Estimates for ideal, clean interfaces

We ran ML-estimated r²SCAN+rVV10 on P213 RuGe(100) on P4/nmm CaHBr(001) and found that its work of separation is 0.3 J/m². When a β-Ta2N(10-10)/monoclinic BiVO4(010) stack is calculated with ML-estimated r²SCAN+rVV10 (remark: this method failed a lab check: work of separation), the work of separation is 2.9 J/m². When a cubic BaO(100)/monoclinic TiS3(001) stack is calculated with ML-estimated r²SCAN+rVV10, the work of separation is 0.5 J/m². We ran ML-estimated r²SCAN+rVV10 on Cu(001) on Ti-ended Ti2AlN(0001) (211 MAX type) (remark: this method has passed no lab check, and failed one on pairs that react) and found that its work of separation is 4.6 J/m².